Estimates for ideal, clean interfaces

{"compound": "Al3Sc(111) on LiYF4(101) (scheelite structure)", "method": "ML-estimated r2SCAN+rVV10", "remark": "this method failed a lab check: a work of adhesion's change between two substrates", "interface separation energy [J m⁻²]": 0.51}
{"compound": "AlNbO4(20-1) grown on Sr3P2O8(01-12)", "method": "ML-estimated r2SCAN+rVV10", "work of separation per unit area [J m⁻²]": 1.07}
{"compound": "TeO3(01-12) grown on MgCN2(01-12)", "method": "ML-estimated r2SCAN+rVV10", "work of separation per unit area [J m⁻²]": 1.29}
{"compound": "LiBr(110) grown on NdAlO3(10-14)", "method": "ML-estimated r2SCAN+rVV10", "work of separation per unit area [J m⁻²]": 0.87}